Values estimated by a neural network for real and hypothetical materials:

With ML-r2SCAN, we obtain for Mo₅CoPt₄ (space group P4/mmm) an elastic stiffness constant C66 of 81.5 GPa.
With ML-r2SCAN, we obtain for SrCaInGeN (space group P21/m) an elastic stiffness constant C66 of 37.9 GPa.
With ML-r2SCAN, we obtain for Ca₂Ru₄InGe₃ (space group P-4m2) an elastic stiffness constant C66 of 51.1 GPa.
Calculations on Sr₂ZnIn (space group P2₁/m) with ML-r2SCAN yield an elastic stiffness constant C66 of 20.0 GPa.
Calculations on Ca₂CuRhGa₄ (space group Amm2) with ML-r2SCAN yield an elastic stiffness constant C66 of 65.3 GPa.
Calculations on Rh₄Zn₃Ge (space group I4/mmm) with ML-r2SCAN yield an elastic stiffness constant C66 of 74.6 GPa.
Calculations on La3Co2O7 (space group Cmc21) with ML-r2SCAN+U yield an elastic stiffness constant C66 of 64.2 GPa.
Calculations on ScZr2HgB (space group P4/mmm) with ML-r2SCAN yield an elastic stiffness constant C66 of 69.0 GPa.
Calculations on CrRhP₂ (space group Pmc2₁) with ML-r2SCAN yield an elastic stiffness constant C66 of 100.8 GPa.
With ML-r2SCAN, we obtain for NdZnAgS₂F₂ (space group Cc) an elastic stiffness constant C66 of 28.6 GPa.
With ML-r2SCAN, we obtain for RbThF5 (space group I41/a) an elastic stiffness constant C66 of 25.6 GPa.
Calculations on SmSnHgTe₂S₂ (space group Ama2) with ML-r2SCAN+rVV10 yield an elastic stiffness constant C66 of 18.3 GPa.
Calculations on La₂VNi₃As₄ (space group P-4m2) with ML-r2SCAN yield an elastic stiffness constant C66 of 55.7 GPa.
With ML-r2SCAN, we obtain for Sc₄Ga₈Co₃Sn₈ (space group P1) an elastic stiffness constant C66 of 49.9 GPa.
Calculations on La₃Th₂In₂Sb₃Ru₅O₅ (space group Pmmm) with ML-r2SCAN yield an elastic stiffness constant C66 of 68.4 GPa.
Calculations on Au3Ge2Al2 (space group C2/m) with ML-r2SCAN yield an elastic stiffness constant C66 of 28.0 GPa.